Every entry in this file is a machine-learned estimate of what the listed functional would return, not a calculated or measured result. Some random noise has been added.

Note on a pair of adjacent defects in CeO2 (Fm-3m) comprising a single O vacancy and Si at a site normally held by O: pair binding energy (energy of the isolated neutral defects minus that of the neutral pair) with estimated HSE06 is 1.4 eV.
Estimated HSE06 | a single W interstitial and the Fe_Sn substitutional defect on neighbouring sites in rutile SnO2 | association energy (energy released on pairing, with all species neutral) | 4.96 eV
Property: segregation energy (minimum dopant energy over interface sites minus its energy within the semiconductor); system: the Ti_i defect sitting between the RhSi film and the Ge(110) surface (remark: an idealized interface); estimated r2SCAN value: about -2.7 eV.
The predicted defect-pair binding energy (all species neutral, positive for attraction) for zinc-blende InP with an extra Zr atom between lattice sites sitting right next to a single Ga atom replacing In, using estimated HSE06, is 0.34 eV.
Q: What is the estimated r2SCAN work of separation (relaxed separated slabs minus the joined interface, per unit area, with the impurity on its preferred side) for an interface holding an amount of N equivalent to 2.00 ML between Sr(001) and TiC(001) (rock salt structure) (remark: not checked against measurements)? A: about 1.43 J/m2.
Method: estimated HSE06; property: defect-defect binding energy; structure: the 1NN complex of C at an interstitial site with Bi occupying one Si site in Si (Fd-3m) (remark: all defects neutral); value: 0.66 eV.
With estimated HSE06, the neutral-pair binding energy (positive when the pair is more stable than its separate neutral parts) for a single Zr atom replacing Ge in the first coordination shell of Pd on the Ge sublattice in SiGe is 0.88 eV.
For one Zn atom in place of a host Ge atom with one P atom in place of a host Ge atom as its nearest neighbour in SiGe, ordered as zinc blende (the real alloy is random), the estimated HSE06 defect-pair binding energy (all species neutral, positive for attraction) is 1.3 eV.
For an interstitial Ag atom located at the Ge(110)/TiSi2 boundary (remark: an idealized interface), estimated r2SCAN gives the segregation energy per dopant atom as -2.11 eV.
With exchange and correlation described by estimated r2SCAN, the interfacial work of separation for an overlayer of CoAl(110) on TaN(11-20) (ε-TaN structure) with 1.4e15 atoms/cm² of Cl at the buried interface (remark: not checked against measurements) is 1.26 J/m².
The estimated r2SCAN result for the segregation energy (negative when the best interface site is more stable than a site inside the semiconductor) of Au on Ge(111) with P at a site normally held by Ge at the interface (remark: an idealized interface) is about -1.5 eV.
Going by estimated HSE06, the defect binding energy (pair and separate parts all uncharged, positive means bound) for an extra W atom on the monolayer immediately neighbouring an extra Ti atom on the monolayer in monolayer WS2 should be 2.89 eV.
Estimated r2SCAN puts the interface segregation energy for Zn at an interstitial site placed at the amorphous In0.9P0.1O1.6-on-Si(001) interface (remark: an idealized interface; a learned potential made the glass) at -1.6 eV.
At the estimated HSE06 level, the complex binding energy (sum of the two neutral formation energies minus that of the neutral pair) for 4H-SiC with Na at an interstitial site sitting right next to F substituting for C is about 3.0 eV.
